# Values estimated by a neural network for known or invented materials (not calculations)

We ran ML-r²SCAN on AuDyRh4 [F-43m] and found that its ρλ is 9.3 ×10⁻¹⁶ Ω m².